Machine-learning estimates, not calculations

R32 Ni3Se2(10-11) on Fm-3m PrN(100) by ML-r2SCAN+rVV10 (remark: this method failed a lab check: work of separation) → work per unit area to separate the interface into two free surfaces 1.1 J/m2
antiperovskite Ti3InN (110) on a tetragonal Mo3B2 (201) substrate by ML-r2SCAN+rVV10 → work per unit area to separate the interface into two free surfaces 4.61 J/m2
hexagonal LaCu2 (0001) on an orthorhombic chromium monoboride (010) substrate by ML-r2SCAN+rVV10 → work per unit area to separate the interface into two free surfaces 3.79 J/m2
palladium (001) on cadmium fluoride (110) (fluorite type) by ML-r2SCAN+rVV10 (remark: this method failed a lab check: a work of adhesion's change between two substrates) → reversible work per unit area to separate the interface into two free surfaces 1.19 J/m2
tetragonal copper indium diselenide (101) on a hexagonal Al5C3N (0001) substrate by ML-r2SCAN+rVV10 → work per unit area to separate the interface into two free surfaces 0.62 J/m2
tetragonal HgCdTe2 (100) [zincblende (110)] on a zircon-type gadolinium vanadate (100) substrate by ML-r2SCAN+rVV10 → work per unit area to separate the interface into two free surfaces 0.5 J/m2
orthorhombic Bi2GeO5 (100) on a pyrochlore lanthanum stannate (100) substrate by ML-r2SCAN+rVV10 → work per unit area to separate the interface into two free surfaces 1.87 J/m2
orthorhombic V3B4 (001) on a cubic lead selenide (100) substrate by ML-r2SCAN+rVV10 (remark: this method failed a lab check: work of separation) → work per unit area to separate the interface into two free surfaces 2.13 J/m2
hexagonal magnesium (0001) on a hexagonal tantalum disilicide (10-10) substrate by ML-r2SCAN+rVV10 → work per unit area to separate the interface into two free surfaces 1.97 J/m2
trigonal silicon ditelluride (0001) on a bcc vanadium (111) substrate by ML-r2SCAN+rVV10 → work per unit area to separate the interface into two free surfaces 3.63 J/m2
calcium (111) on nickel disilicide (110) (fluorite type) by ML-r2SCAN+rVV10 (remark: this method has passed no lab check, and failed one on pairs that react) → reversible work per unit area to separate the interface into two free surfaces 2.28 J/m2
cobalt aluminide (110) on potassium tantalate (110) (cubic perovskite type) by ML-r2SCAN+rVV10 (remark: this method failed a lab check: a work of adhesion's change between two substrates) → reversible work per unit area to separate the interface into two free surfaces 1.08 J/m2
cubic yttrium dihydride (111) on a hexagonal Hf3Al3C5 (0001) substrate by ML-r2SCAN+rVV10 → work per unit area to separate the interface into two free surfaces 1.73 J/m2
orthorhombic Cu2SnTe3 (010) on a cubic yttrium antimonide (100) substrate by ML-r2SCAN+rVV10 → work per unit area to separate the interface into two free surfaces 0.69 J/m2
CuZn (110) on ceria (111) (fluorite type) by ML-r2SCAN+rVV10 (remark: this method failed a lab check: a work of adhesion's change between two substrates) → reversible work per unit area to separate the interface into two free surfaces 1.28 J/m2
aluminum (001) on lanthanum scandate (010) (orthorhombic perovskite type) by ML-r2SCAN+rVV10 (remark: this method failed a lab check: a work of adhesion's change between two substrates) → reversible work per unit area to separate the interface into two free surfaces 1.65 J/m2
orthorhombic platinum digermanide (110) on a tetragonal thallium indium ditelluride (100) substrate by ML-r2SCAN+rVV10 (remark: this method failed a lab check: work of separation) → work per unit area to separate the interface into two free surfaces 0.57 J/m2
hexagonal ruthenium (10-10) on a perovskite Ti3AlC (100) substrate by ML-r2SCAN+rVV10 → work per unit area to separate the interface into two free surfaces 4.99 J/m2
ruthenium (0001) on carbon (0001) (graphite structure) by ML-r2SCAN+rVV10 (remark: this method failed its lab check) → reversible work per unit area to separate the interface into two free surfaces 0.78 J/m2
tetragonal strontium disulfide (112) on a tetragonal barium calcium tungstate (112) substrate by ML-r2SCAN+rVV10 → work per unit area to separate the interface into two free surfaces 1.35 J/m2
I41/a BaWO4(001) on Cmcm Sr3Sn2O7(100) by ML-r2SCAN+rVV10 → work per unit area to separate the interface into two free surfaces 0.93 J/m2
Im-3m Cr(110) on Fd-3m C(100) by ML-r2SCAN+rVV10 (remark: this method failed a lab check: work of separation) → work per unit area to separate the interface into two free surfaces 5.14 J/m2
rhombohedral strontium nitride bromide (0001) on a cubic cesium chloride (110) substrate by ML-r2SCAN+rVV10 → work per unit area to separate the interface into two free surfaces 0.18 J/m2
I41/a BaMoO4(112) on F-43m BN(110) by ML-r2SCAN+rVV10 → work per unit area to separate the interface into two free surfaces 1.06 J/m2
F-43m InP(110) on Fm-3m K2Pt(110) by ML-r2SCAN+rVV10 → work per unit area to separate the interface into two free surfaces 1.03 J/m2
Pm-3m FeRh(110) on P41212 SiO2(001) by ML-r2SCAN+rVV10 (remark: this method failed a lab check: work of separation) → work per unit area to separate the interface into two free surfaces 2.2 J/m2
trigonal silver subfluoride (01-11) on a hexagonal Ta2AlC (0001) substrate by ML-r2SCAN+rVV10 → work per unit area to separate the interface into two free surfaces 3.19 J/m2
cubic chromium nitride (100) on a tetragonal strontium hydride chloride (001) substrate by ML-r2SCAN+rVV10 → work per unit area to separate the interface into two free surfaces 0.53 J/m2
hexagonal tantalum disulfide (0001) on a cubic calcium oxide (100) substrate by ML-r2SCAN+rVV10 (remark: this method failed a lab check: work of separation) → work per unit area to separate the interface into two free surfaces 0.57 J/m2
hcp lutetium (10-11) on an orthorhombic BaPd (010) substrate by ML-r2SCAN+rVV10 → work per unit area to separate the interface into two free surfaces 1.67 J/m2
cubic dysprosium dihydride (110) on a cubic niobium-tin (110) substrate by ML-r2SCAN+rVV10 → work per unit area to separate the interface into two free surfaces 2.45 J/m2
Al(111) on Ti-ended Ti3SiC2(0001) (312 MAX structure) by ML-r2SCAN+rVV10 (remark: this method has passed no lab check, and failed one on pairs that react) → reversible work per unit area to separate the interface into two free surfaces 3.69 J/m2